Estimated by a model fitted to DFT

| crystal | symmetry | case | method | migration barrier [eV] |
|---|---|---|---|---|
| diamond-cubic C | Fd-3m | Cr_i diffusion, triply positive | surrogate r2SCAN meta-GGA | 2.08 |
| GaSb | - | Ti_i diffusion, net charge 0 | ML-r2SCAN meta-GGA | 1.15 |
| orthorhombic NiSi | Pnma | H_i diffusion | estimated r2SCAN meta-GGA | 0.49 |
| 3C-SiC | F-43m | C-vacancy-assisted migration of C-site Fe, singly positive | surrogate r2SCAN meta-GGA | 5.65 |
| Si2N2O | Cmc21 | Lu migration by the interstitial mechanism, orthorhombic, charge +1 | ML-estimated r2SCAN meta-GGA | 1.16 |
| MgO | - | Pt_i diffusion, net charge 0 | ML-predicted r2SCAN meta-GGA | 0.87 |
| Si | - | Si-vacancy-assisted migration of Si-site Re, singly positive | ML-predicted r2SCAN meta-GGA | 2.25 |
| rutile SnO2 | P42/mnm | Hf_i diffusion, triply positive | surrogate r2SCAN meta-GGA | 1.34 |
| rhombohedral YOF | R-3m | Pd_i diffusion, net charge 0 | ML-predicted r2SCAN meta-GGA | 1.18 |
| LiTaO3 | R3c | Sn migration by the interstitial mechanism, rhombohedral, charge +4 | ML-estimated HSE06 hybrid DFT | 2.99 |
| wurtzite BeO | P63mc | Pt_i diffusion, doubly positive | ML-r2SCAN meta-GGA | 1.54 |
| ZrO2 | P42/nmc | Au migration by the interstitial mechanism, tetragonal, charge +3 | ML-r2SCAN meta-GGA | 2.3 |